{"formula": "V (110) on B-terminated aluminium diboride-type TiB2 (0001)", "xc": "ML-r2SCAN+rVV10", "remark": "this method failed a lab check", "separation work [J/m²]": 6.59}